Formula & Functional & Remark & ε$_s$ \\
\hline
amorphous 47.1Nb$_2$O$_5$–52.9HfO$_2$ (mol%) & ML-DFT-r2SCAN & a learned potential made the glass & 20.5 \\
Hf-Ba-O-N glass (cation ratio Hf:Ba = 68:32, N/(N+O) = 0.08) & ML-DFT-r2SCAN & a learned potential made the glass & 16.6 \\
amorphous Hf58La42 oxide & ML-DFT-r2SCAN & a learned potential made the glass & 21.8 \\
amorphous Pb87Ta13 oxide & ML-DFT-r2SCAN & a learned potential made the glass & 21.0 \\
tin silicon zinc oxide glass (Si/(Sn+Si+Zn) = 0.14, Zn/(Sn+Si+Zn) = 0.09) & ML-DFT-r2SCAN & a learned potential made the glass & 13.2 \\
PbNbZrBiO$_x$ glass (Pb:Nb:Zr:Bi = 65:18:10:7) & ML-DFT-r2SCAN & a learned potential made the glass & 22.5 \\
Zn-In-Sn-O glass (cation ratio Zn:In:Sn = 53:41:6) & ML-DFT-r2SCAN & a learned potential made the glass & 14.6 \\
amorphous B47N22C31 at 2.590 g/cm³ & ML-DFT-r2SCAN & a learned potential made the glass & 10.7 \\
AlZrBHfO$_x$ glass (Al:Zr:B:Hf = 45:30:20:5) & ML-DFT-r2SCAN & a learned potential made the glass & 12.3 \\
La-Hf-O-N glass (cation ratio La:Hf = 78:22, N/(N+O) = 0.18) & ML-DFT-r2SCAN & a learned potential made the glass & 25.9 \\
amorphous Co35Ta26B25Nb14 oxide & ML-DFT-r2SCAN & a learned potential made the glass & 13.1 \\
SiTaCaO$_x$ glass (Si:Ta:Ca = 60:29:11) & ML-DFT-r2SCAN & a learned potential made the glass & 7.6 \\
AlSiBO$_x$ glass (Al:Si:B = 52:42:6) & ML-DFT-r2SCAN & a learned potential made the glass & 5.77 \\
amorphous Se66Ti19Li15 oxide & ML-DFT-r2SCAN & a learned potential made the glass & 11.9 \\
amorphous Hf49Si28Zr14Ti9 oxide & ML-DFT-r2SCAN & a learned potential made the glass & 14.1 \\
amorphous Ge48Sb11Se31Te10 & ML-DFT-r2SCAN & a learned potential made the glass & 25.3 \\
In–Sn–Se glass (44 at.% In, 11 at.% Sn and 45 at.% Se) & ML-DFT-r2SCAN & a learned potential made the glass & 26.4 \\
Zn-In-Sn-O glass (cation ratio Zn:In:Sn = 50:31:19) & ML-DFT-r2SCAN & a learned potential made the glass & 14.9 \\
amorphous Zr38In33Ga29 oxide & ML-DFT-r2SCAN & a learned potential made the glass & 17.4 \\
amorphous Si43Al32Mg17Sr8 oxide & ML-DFT-r2SCAN & a learned potential made the glass & 6.83 \\
amorphous P22S78 & ML-DFT-r2SCAN & a learned potential made the glass & 5.79 \\
amorphous Si57La22Ti12Zr9 oxide & ML-DFT-r2SCAN & a learned potential made the glass & 10.7 \\
SiSrBaO$_x$ glass (Si:Sr:Ba = 62:33:5) & ML-DFT-r2SCAN & a learned potential made the glass & 8.0 \\
HfAlSiO$_x$ glass (Hf:Al:Si = 42:35:23) & ML-DFT-r2SCAN & a learned potential made the glass & 11.1 \\
hafnium boron oxide glass (B/(Hf+B) = 0.04) & ML-DFT-r2SCAN & a learned potential made the glass & 18.7 \\
SiBZrO$_x$ glass (Si:B:Zr = 72:16:12) & ML-DFT-r2SCAN & a learned potential made the glass & 4.69 \\
amorphous Hf66Al26Ni5Ti3 oxide & ML-DFT-r2SCAN & a learned potential made the glass & 16.8 \\
Sn-Zn-In-O glass (cation ratio Sn:Zn:In = 43:36:21) & ML-DFT-r2SCAN & a learned potential made the glass & 15.0 \\
aluminum hafnium tantalum oxide glass (Hf/(Al+Hf+Ta) = 0.1, Ta/(Al+Hf+Ta) = 0.02) & ML-DFT-r2SCAN & a learned potential made the glass & 9.8 \\
Ga–Ge–Se glass (16 at.% Ga, 54 at.% Ge and 30 at.% Se) & ML-DFT-r2SCAN & a learned potential made the glass & 19.6 \\
Si-Sr-Al-O-N glass (cation ratio Si:Sr:Al = 65:34:1, N/(N+O) = 0.61) & ML-DFT-r2SCAN & a learned potential made the glass & 10.4 \\
Ta-Ga-O-N glass (cation ratio Ta:Ga = 89:11, N/(N+O) = 0.14) & ML-DFT-r2SCAN & a learned potential made the glass & 19.6 \\